| Compound | Symmetry | Method | Static relative permittivity |
|---|---|---|---|
| Na₃MgH₅ | I4/mcm, tetragonal | ML-r2SCAN | 9.6 |
| Co₂FeBSe₄ | I-4, tetragonal | ML-r2SCAN | 11.9 |
| Be2GeSiN4 | I-42m | ML-r2SCAN | 8.7 |
| ZnInAsS | R3m, rhombohedral | ML-r2SCAN | 12.6 |
| copper metasilicate (CuSiO₃) | R-3, rhombohedral | ML-r²SCAN and HSE06 | 4.57 |
| TaHf₂O₈ | P-1, triclinic | ML-r²SCAN+U and HSE06 | 14.3 |
| Li4SnSe4 | P-421c | ML-r²SCAN and r²SCAN+rVV10 | 8.5 |
| Ba₂CuScO₆ | I-42d, tetragonal | ML-r2SCAN | 26.5 |
| BaSrCu₂S₃ | C2/c, monoclinic | ML-r²SCANh | 12.4 |
| BaNiS₂ | Cmcm, orthorhombic | ML-r²SCAN and r²SCAN+rVV10 | 17.4 |
| Cs₃Sn₂CO₂F₇ | P2₁/m, monoclinic | ML-r2SCAN | 9.1 |
| HgCd5Si6As12 | Cmc21 | ML-r²SCANh | 13.6 |
| Sr2MgBi2 | Cmc21 | ML-r²SCAN and r²SCAN+rVV10 | 16.4 |
| RbCrO₂ | R-3m, rhombohedral | ML-r²SCAN+U and HSE06 | 9.7 |
| Tl₂SiS₃ | P-1, triclinic | ML-r²SCAN and r²SCAN+rVV10 | 18.3 |
| TlCrV₂O₇ | P2/c, monoclinic | ML-r²SCAN+U and HSE06 | 15.7 |